Surrogate-model predictions for possibly hypothetical materials:

ML-r2SCAN+rVV10 with HSE06 band edges run on Cu₂CdSnTe₄(101) (I4̄2m)/Si₃N₄(101̄0) (P6₃/m) stack finished: ΔE_v (film relative to the substrate) = 1.76 eV
ML-r2SCAN+rVV10 with HSE06 band edges run on SrO(100) (Fm3̄m)/Ba₂OTe(001) (P4/nmm) stack finished: ΔE_v (film relative to the substrate) = -0.92 eV
ML-r2SCAN+rVV10 with HSE06 band edges run on RbNdS₂(0001) (R3̄m)/FeF₂(101) (P4₂/mnm) stack (remark: 4f levels left out) finished: ΔE_v (film relative to the substrate) = 2.39 eV
ML-r2SCAN+rVV10 with HSE06 band edges run on P63/mmc BN(0001) on R-3m RbHoS2(10-11) (remark: 4f levels left out) finished: ΔE_v (film relative to the substrate) = -1.31 eV